Estimates, from a fitted model

Each compound, then its ML-estimated formation enthalpy [eV/atom]
CrCuBr2Cl3 | -0.97
Cu3Ga4 | -0.12
ZrRh2N (Fm-3m, No. 225) | -0.96
MoGe4 (C2/c, No. 15) | -0.08
HoW | 0.12
TlO2 | -0.57
KSb4 | -0.20
InIr3 | -0.06
LiMnO(AsO4) (P-1, No. 2) | -1.84
DyOF | -4.22
SeTeO5 | -0.94
ScC2 (P42/mnm) | -0.29
Ti0.1675Rh0.5025Se2 | -0.54
CdSbGaI2Cl6 | -1.03
Yb3Al2 (P42/mnm) | -0.36
Sm0.5La0.5CoO2.982 | -2.57
InSI | -0.67
InAl2Cu (Cmcm) | -0.09
Y2Re4O11 | -2.36
Ba3P2 | -1.18
Li2Pr | -0.03
Mn6Ge5 (Ibam, No. 72) | -0.16
RbLa3H10 | -0.54
KBr2 | -1.34